Estimated by a model fitted to DFT

[ML-estimated r²SCAN+rVV10] CoAl(110)/α-cristobalite-structured SiO2(101) interface (remark: this method failed a lab check: a work of adhesion's change between two substrates): work of separation = 0.33 J/m²
[ML-estimated r²SCAN+rVV10] I4/mcm Ta2Ni(110) on P63/mmc Ti2AlN(0001): work of separation = 4.95 J/m²
[ML-estimated r²SCAN+rVV10] Cmcm CaTi2O4(001) on P6/mmm ThIr5(11-21): work of separation = 2.75 J/m²
[ML-estimated r²SCAN+rVV10] CdBr2(0001) [4H polytype]/Nd2O2Se(0001) interface: work of separation = 0.47 J/m²